A (110) slab of Be2ZnTe3 (#5) (from the bulk band edges) was studied in ML-HSE06 hybrid DFT, where its E_vac − E_VBM equals 5.6 eV.

A (131) slab of AgNiTh (#63) was studied in ML-RPBE, where its hydrogen adsorption energy calculated with the RPBE functional equals -0.5 eV.

Within ML-r2SCAN meta-GGA, a pair of Cd_Pb and Pb_Cd antisite defects in PbCdLi2 (#225) (charge: 0) is found to have a ΔE for site exchange of a nearby atom pair of 0.1 eV.

Within ML-r²SCAN+rVV10 with HSE06 band edges, KHoO2(10-14) (R-3m) contacted by NbP(001) (remark: this method failed a lab check; 4f levels left out) is found to have a Schottky barrier to the conduction band of 1.2 eV.

Within ML-r²SCAN and r²SCAN+rVV10, LiMo2(PO4)2F·4H2O (#32) is found to have an optical permittivity ε_opt of 2.9.

Within ML-r2SCAN meta-GGA, a stack with a mixed oxide of phosphorus (75%) and protactinium (25%) between amorphous SiO2 and amorphous HfO2 (remark: a learned potential made the glass; this method failed a lab check; the HfO2 is largely crystalline) is found to have a ΔV_T of -0.56 V.

PuH2Cl (#166) was studied in ML-HSE06 hybrid DFT, where its predicted E_gap equals 2.8 eV.

Within ML-r²SCANh, BeRb2GeSe4 (#82) is found to have a static dielectric constant ε_0 of 8.

A (021) slab of GaAgBrP (#9) was studied in ML-r²SCAN+rVV10, where its E_surf equals 0.5 J/m^2.

Within ML-r2SCAN meta-GGA, Nb2Se on Si(001) is found to have an interface energy per unit area of 0.7 J/m^2.

the In0.3125Ga0.6875As0.0625Sb0.9375/AlAs0.9375Sb0.0625 heterojunction, strained to InAs (001) was studied in ML-HSE06 + spin-orbit coupling (remark: this method failed a lab check), where its conduction band offset E_c(AlAs0.9375Sb0.0625) − E_c(In0.3125Ga0.6875As0.0625Sb0.9375) equals 0.0 eV.

Within ML-r²SCAN+rVV10 with HSE06 band edges, Au(001) on NaCl(110) (rock salt structure) is found to have a Schottky barrier to the conduction band of 3.4 eV.

K2MgSe2O6 (#166) (at 300 K) was studied in ML-r2SCAN meta-GGA, where its κ_lat without phonon-isotope scattering equals 2.4 W/mK.

C5H14Cl2N2O3Pt (P-1) was studied in ML-r²SCAN+U, where its bulk elastic modulus equals 13 GPa.

a-HfSiO4 covered by largely disordered CdSc was studied in ML-r2SCAN meta-GGA (remark: a learned potential made the glass), where its work per unit area to separate the interface without relaxation equals 2.8 J/m^2.

Rb2AgNbSe4 (Fddd) was studied in ML-r²SCAN and r²SCAN+rVV10, where its optical permittivity ε_opt equals 4.6.

Within ML-HSE06 hybrid DFT, O2SnF5 (#2) is found to have a predicted E_gap of 2.9 eV.

Within ML-r2SCAN meta-GGA, TaUB2 (#62) is found to have a heat of formation of -0.5 eV/atom.

Strontium hopping between interstitial positions in Cd2Sr3Ba3Te8 (#215) (ion charge: 2, path: the easiest) was studied in ML-HSE06 on a learned potential's paths, where its barrier height for migration equals 0.9 eV.

Within ML-r²SCAN with hybrid band edges, 4H-SiC covered by a-Ta0.9Nb0.1O2.14N0.24 (remark: a learned potential made the glass; this method failed a lab check) is found to have a ΔE_c (Ta0.9Nb0.1O2.14N0.24 relative to 4H-SiC) of 0.0 eV.

amorphous Sn56W24Ni20 oxide was studied in ML-r²SCAN with HSE06's shift (remark: a learned potential made the glass; this method failed a lab check), where its predicted E_Tauc equals 3.5 eV.

Within ML-r2SCAN meta-GGA, SnAg2SiS4 (#31) is found to have a directionally averaged lattice thermal conductivity κ_l at 300 K for a monoisotopic composition (Peierls–Boltzmann equation, r2SCAN) of 0.7 W/mK.

Within ML-HSE06 hybrid DFT, a sulfur vacancy (VS) in Pr2OS2 (#129) (remark: further charges may be stable; 4f levels left out) is found to have a donor level (+/0) above E_v of 2.0 eV.

Within ML-r²SCAN+U, GaNi3LiO5 (#12) is found to have a shear modulus G of 102 GPa.